ML estimates for known or invented materials:

Compound, Space group, System, Method, Remark, Result
Cs2BeGeTe4, Cc, -, ML-r2SCAN meta-GGA, -, high-frequency dielectric constant ε_∞ (r2SCAN) 5.61
Sr3Pu4O12, Im-3, -, ML-r2SCAN meta-GGA, -, ΔH_f -3.28 eV/atom
crystalline TaVC2/a-SiO2 interface, -, -, ML-r2SCAN meta-GGA, a learned potential made the glass, work of adhesion W_ad for rigid separation 0.77 J/m^2
BaGd2MgO5 (barium gadolinium magnesium oxide), "P4/mbm, #127", -, ML-r2SCAN meta-GGA, -, shear modulus 73 GPa
Ti2VSn intermetallic, "Immm, #71", -, ML-r2SCAN meta-GGA, without LO-TO splitting, ω_max(Γ) 268 cm⁻¹
"In0.75Ga0.25As0.9375P0.0625–GaAsSb (81.25% Sb) heterointerface, (001) orientation, at the in-plane lattice constant of InAs", -, -, ML-HSE06 + SOC, this method failed a lab check, ΔE_v (In0.75Ga0.25As0.9375P0.0625 relative to GaAs0.1875Sb0.8125) -0.46 eV
Hf8Zr10Mn4As2Pt, "P63/mmc, #194", -, ML-SCAN, -, estimated VBM–CBM gap 0.00 eV
Ni2Sm2CaLi4Ba2, "R3m, #160", -, ML-r2SCAN+rVV10, -, shear modulus 8.1 GPa
Ga2GeS, "I-42d, #122", "(101) surface plane, from the bulk band edges", ML-HSE06 hybrid DFT, -, E_vac − E_VBM 5.16 eV
GdRh2Zn2, P21, -, ML-r2SCAN meta-GGA, -, Drude plasma energy ħΩ_p 2.79 eV
K2ReF6 (potassium rhenium fluoride), "P-3m1, #164", "(0001) surface plane, from the bulk band edges", ML-HSE06 hybrid DFT, -, E_vac − E_VBM 5.92 eV
V2C/Si(111) interface, -, -, ML-r2SCAN meta-GGA, -, interface energy per unit area 1.33 J/m^2
melt-quenched amorphous WO3-Y2O3-La2O3 (molar ratio 88.9:10:1.1), -, -, ML-r2SCAN with HSE06's shift, a learned potential made the glass; this method failed a lab check, estimated Tauc band gap 4.21 eV
K-doped Pt at 850 K, -, -, ML-r2SCAN meta-GGA, -, Gibbs energy of GB segregation -1.24 eV
amorphous La56Sc44 oxide, -, -, ML-r2SCAN+rVV10, a learned potential made the glass, formation energy per atom -3.74 eV/atom
Ga4SnSe7 (gallium tin selenide), "Pmn21, #31", -, ML-r2SCAN+rVV10, -, estimated VBM–CBM gap 2.19 eV
Ga8Ti6ScMgLa4, "P-4m2, #115", -, ML-r2SCAN meta-GGA, -, ΔH_f -0.49 eV/atom
a-Fe43B25Co23Ga9, -, -, ML-r2SCAN meta-GGA, a learned potential made the glass, formation energy per atom -0.02 eV/atom
Nb5WMo4 intermetallic, "P4/mmm, #123", -, ML-r2SCAN meta-GGA, -, Drude plasma energy ħΩ_p 7.44 eV
GdTa3O9 (gadolinium tantalum oxide), "C2/c, #15", -, ML-r2SCAN+rVV10 and HSE06, -, static relative permittivity 24.6
Ca2B2Se5, "P1, #1", -, ML-HSE06 hybrid DFT, -, electronic contribution to the dielectric constant 4.83
melt-quenched amorphous HfO2-La2O3-ZrO2 (molar ratio 67.1:17.6:15.3), -, -, ML-r2SCAN with HSE06's shift, a learned potential made the glass; this method failed a lab check, estimated Tauc band gap 5.39 eV
AlAg2BSe4, "I-4, #82", Si_B center, ML-r2SCAN with HSE06 band edges, further charges may be stable, (0/-) thermodynamic transition level above the valence band edge 1.97 eV
SrCuNiO4 (strontium copper nickel oxide), "Pnma, #62", (201) surface plane, ML-r2SCAN meta-GGA, -, work function φ 5.12 eV